| Compound | Space group | Case | Method | Remark | Defect's formation energy in mid-gap, under the growth that favours it [eV] |
|---|---|---|---|---|---|
| Ca5 O6 Sr1 | C2/m | Ni at an interstitial site | an ML model of the study of a defect (r²SCAN, against HSE06's band edges) | further charges may be stable | 3.99 |